Machine-learning estimates, not calculations

cubic YMg(100)/monoclinic CoGe(001) junction
functional: ML-r2SCAN+rVV10
separation work: 3.8 J m⁻²

fcc Pt(110)/tetragonal Ti5Si4(101) junction
functional: ML-r2SCAN+rVV10
separation work: 5.55 J m⁻²

tetragonal WSi2(001)/cubic Si(111) junction
functional: ML-r2SCAN+rVV10
remark: this method failed a lab check: work of separation
separation work: 2.94 J m⁻²

cubic TiW(110) [bcc (110)]/monoclinic AlNbO4(001) junction
functional: ML-r2SCAN+rVV10
remark: this method failed a lab check: work of separation
separation work: 1.68 J m⁻²

orthorhombic CaCl2(100)/cubic CdSe(100) junction
functional: ML-r2SCAN+rVV10
separation work: 0.36 J m⁻²

tetragonal HfO2(001)/rhombohedral NaErS2(10-14) junction
functional: ML-r2SCAN+rVV10
separation work: 0.71 J m⁻²

Rh(001) on a K-terminated KMgF3(001) (cubic perovskite structure) substrate
functional: ML-r2SCAN+rVV10
remark: this method failed a lab check: a work of adhesion's change between two substrates
ideal work of separation (W_sep): 0.41 J m⁻²

fcc Pt(100)/trigonal IrGe4(10-11) junction
functional: ML-r2SCAN+rVV10
separation work: 3.95 J m⁻²

hexagonal NbN(10-10)/rhombohedral B13C2(01-15) junction
functional: ML-r2SCAN+rVV10
separation work: 2.93 J m⁻²

zircon-type HfSiO4(101)/tetragonal ScVO4(101) junction
functional: ML-r2SCAN+rVV10
separation work: 2.84 J m⁻²

cubic PbTe(100)/cubic CeO2(111) junction
functional: ML-r2SCAN+rVV10
separation work: 0.57 J m⁻²

tetragonal Nb5Se4(110)/L12 ThRh3(110) junction
functional: ML-r2SCAN+rVV10
separation work: 2.58 J m⁻²